hexagonal NaScS$_{2}$ (space group P6$_{3}$/mmc, No. 194) | ML-hybrid DFT (HSE06) | predicted band gap with spin-orbit coupling: 2.74 eV
Ga3AtBr2 (space group P-1) | ML-hybrid DFT (HSE06) | predicted band gap with spin-orbit coupling: 1.51 eV